# Properties predicted by machine learning for materials that may not exist (not simulated directly)

| formula | space group | functional | result |
|---|---|---|---|
| FeIr3B4 | Pm | ML-r²SCAN, quasi-harmonic to first order | mean linear thermal expansion at 300 K by r2SCAN 7.6 10⁻⁶/K |
| Al2Si | Cmcm | ML-DFT (r2SCAN) | mean linear thermal expansion at 300 K 17.2 ppm/K |
| CaZn4Se5 | I-4, #82 | ML-r²SCAN+rVV10, quasi-harmonic to first order | mean linear thermal expansion at 300 K by r2SCAN 6.3 10⁻⁶/K |
| TiNiZn3 | Pm-3m, #221 | ML-DFT (r2SCAN) | mean linear thermal expansion at 300 K 13.1 ppm/K |
| CoNiV4O12 | C2 | ML-r²SCAN, quasi-harmonic to first order | mean linear thermal expansion at 300 K by r2SCAN 5.6 10⁻⁶/K |
| Ba2HOI | P3m1, #156 | ML-r²SCAN, quasi-harmonic to first order | mean linear thermal expansion at 300 K by r2SCAN 16.6 10⁻⁶/K |
| ScRhIn | P-62m, #189 | ML-r²SCAN, quasi-harmonic to first order | mean linear thermal expansion at 300 K by r2SCAN 12.3 10⁻⁶/K |
| AlNbF3 | C2/m, #12 | ML-r²SCAN, quasi-harmonic to first order | mean linear thermal expansion at 300 K by r2SCAN 11.3 10⁻⁶/K |
| CdBe3S4 | P-43m, #215 | ML-DFT (r2SCAN) | mean linear thermal expansion at 300 K 7.2 ppm/K |
| Ba5Sn2P6 | Pbam, #55 | ML-r²SCAN+rVV10, quasi-harmonic to first order | mean linear thermal expansion at 300 K by r2SCAN 12.8 10⁻⁶/K |
| HgSc2S4 | Fd-3m, #227 | ML-r²SCAN, quasi-harmonic to first order | mean linear thermal expansion at 300 K by r2SCAN 8.4 10⁻⁶/K |
| SrIr3 | Pm-3m, #221 | ML-DFT (r2SCAN) | mean linear thermal expansion at 300 K 12.4 ppm/K |
| EuN4As12 | Im-3, #204 | ML-r²SCAN, quasi-harmonic to first order | mean linear thermal expansion at 300 K by r2SCAN 12.4 10⁻⁶/K |
| beryllium orthovanadate | Cmce, #64 | ML-DFT (r2SCAN) | mean linear thermal expansion at 300 K 5.7 ppm/K |
| Co2Si2O7 | C2/m, #12 | ML-r²SCAN, quasi-harmonic to first order | mean linear thermal expansion at 300 K by r2SCAN 3.8 10⁻⁶/K |
| Mg3Zr5VMo | Cmm2 | ML-DFT (r2SCAN) | mean linear thermal expansion at 300 K 9.9 ppm/K |